Estimated by a model fitted to DFT

Crystal & Space group & System & Theory & Result \\
\hline
aluminum arsenide & - & aluminum divacancy ($\mathrm{V_{Al}}$–$\mathrm{V_{Al}}$) & surrogate hybrid DFT (HSE06) & binding energy (positive if they attract) (v_Al(0) + v_Al(0) → v_Al–v_Al(0)) 0.94 eV \\
β-Ga2O3 & C2/m & Mo on Ga's site next to S on O's site & surrogate hybrid DFT (HSE06) & binding energy (positive if they attract) (Fermi level at the conduction band's bottom) 0.06 eV \\
anatase TiO2 & I41/amd & Zr on Ti's site next to a vacancy of Ti & ML-predicted hybrid DFT (HSE06) & binding energy (positive if they attract) (Fermi level at the host's own trapped hole's level) 0.48 eV \\
4H-silicon carbide & - & F–C defect pair ($\mathrm{F_{C}}$–$\mathrm{C_{i}}$) & surrogate hybrid DFT (HSE06) & binding energy (positive if they attract) (F_C(+1) + C_i(-2) → F_C–C_i(-1)) 4.81 eV \\
silicon & - & vacancy–N defect pair ($\mathrm{V_{Si}}$–$\mathrm{N_{i}}$) & surrogate hybrid DFT (HSE06) & binding energy (positive if they attract) (Fermi level at the conduction band's bottom) 2.32 eV \\
cadmium telluride & - & Na–Si defect pair ($\mathrm{Na_{Cd}}$–$\mathrm{Si_{Cd}}$) & ML-predicted hybrid DFT (HSE06) & binding energy (positive if they attract) (Na_Cd(-1) + Si_Cd(+2) → Na_Cd–Si_Cd(+1)) 0.69 eV \\
tetragonal germania & - & La–N defect pair ($\mathrm{La_{Ge}}$–$\mathrm{N_{O}}$) & estimated hybrid DFT (HSE06) & binding energy (positive if they attract) (La_Ge(0) + N_O(+2) → La_Ge–N_O(+2)) 2.44 eV \\
hafnia & Pca2$_{1}$ & vacancy–Li defect pair ($\mathrm{V_{O}}$–$\mathrm{Li_{i}}$) & estimated hybrid DFT (HSE06) & binding energy (positive if they attract) (Fermi level at mid-gap) -0.02 eV \\
cubic BAs & F-43m & Ti on B's site next to interstitial Mn & estimated hybrid DFT (HSE06) & binding energy (positive if they attract) (between neutral defects) 0.64 eV \\
aluminum nitride & - & Sb–Zr defect pair ($\mathrm{Sb_{Al}}$–$\mathrm{Zr_{Al}}$) & ML-hybrid DFT (HSE06) & binding energy (positive if they attract) (Fermi level at mid-gap) -1.01 eV \\
sinoite (disilicon dinitride oxide) & - & Y–vacancy defect pair ($\mathrm{Y_{Si}}$–$\mathrm{V_{O}}$) & ML-predicted hybrid DFT (HSE06) & binding energy (positive if they attract) (Y_Si(-1) + v_O(0) → Y_Si–v_O(-1)) 1.2 eV \\
zinc oxide & - & Cu–Mn defect pair ($\mathrm{Cu_{Zn}}$–$\mathrm{Mn_{i}}$) & ML-estimated hybrid DFT (HSE06) & binding energy (positive if they attract) (Fermi level at the conduction band's bottom) 1.19 eV \\
HZO & Pc & Na–Sc defect pair ($\mathrm{Na_{Zr}}$–$\mathrm{Sc_{Hf}}$), alloy in an ordered configuration & ML-predicted hybrid DFT (HSE06) & binding energy (positive if they attract) (Na_Zr(-3) + Sc_Hf(-1) → Na_Zr–Sc_Hf(-4)) -0.39 eV \\
cubic Y2O3 & Ia-3 & In on Y's site next to Mg on Y's site & ML-estimated hybrid DFT (HSE06) & binding energy (positive if they attract) (between neutral defects) 0.22 eV \\
CuAu-I ordered GaInAs$_{2}$ & P$\bar{4}$m2 & La–Sc defect pair ($\mathrm{La_{Ga}}$–$\mathrm{Sc_{In}}$), alloy in an ordered configuration & ML-predicted hybrid DFT (HSE06) & binding energy (positive if they attract) (between neutral defects) 0.04 eV \\
gallium phosphide & - & Hf–Te defect pair ($\mathrm{Hf_{Ga}}$–$\mathrm{Te_{P}}$) & surrogate hybrid DFT (HSE06) & binding energy (positive if they attract) (Fermi level at mid-gap) -0.44 eV \\
zincblende SiGe & F$\bar{4}$3m & Al–Ga defect pair ($\mathrm{Al_{Ge}}$–$\mathrm{Ga_{Si}}$), alloy in an ordered configuration & ML-predicted hybrid DFT (HSE06) & binding energy (positive if they attract) (Fermi level at the conduction band's bottom) -0.58 eV \\
h-boron nitride & - & Cd–Sn defect pair ($\mathrm{Cd_{B}}$–$\mathrm{Sn_{B}}$) & surrogate hybrid DFT (HSE06) & binding energy (positive if they attract) (Cd_B(0) + Sn_B(+1) → Cd_B–Sn_B(+1)) 0.41 eV \\
calcium fluoride & Fm$\bar{3}$m & N–N defect pair ($\mathrm{N_{F}}$–$\mathrm{N_{F}}$) & estimated hybrid DFT (HSE06) & binding energy (positive if they attract) (N_F(+2) + N_F(+2) → N_F–N_F(+4)) 1.83 eV \\
zircon-type hafnium silicate & - & Be–F defect pair ($\mathrm{Be_{Hf}}$–$\mathrm{F_{O}}$) & surrogate hybrid DFT (HSE06) & binding energy (positive if they attract) (between neutral defects) 6.26 eV \\
rhombohedral perovskite LAO & - & Ge–vacancy defect pair ($\mathrm{Ge_{La}}$–$\mathrm{V_{O}}$) & ML-hybrid DFT (HSE06) & binding energy (positive if they attract) (Ge_La(+1) + v_O(+2) → Ge_La–v_O(+3)) 0.46 eV \\
monoclinic zirconium dioxide & - & B–W defect pair ($\mathrm{B_{Zr}}$–$\mathrm{W_{Zr}}$) & ML-predicted hybrid DFT (HSE06) & binding energy (positive if they attract) (B_Zr(-1) + W_Zr(-1) → B_Zr–W_Zr(-2)) 0.18 eV \\
2H-tungsten disulfide & P6$_{3}$/mmc & Re–vacancy defect pair ($\mathrm{Re_{W}}$–$\mathrm{V_{W}}$) & ML-estimated hybrid DFT (HSE06) & binding energy (positive if they attract) (Re_W(0) + v_W(-3) → Re_W–v_W(-3)) 1.21 eV \\
α-SnO & P4/nmm & As on Sn's site next to In on Sn's site & estimated hybrid DFT (HSE06) & binding energy (positive if they attract) (As_Sn(+1) + In_Sn(-1) → As_Sn–In_Sn(0)) 0.3 eV \\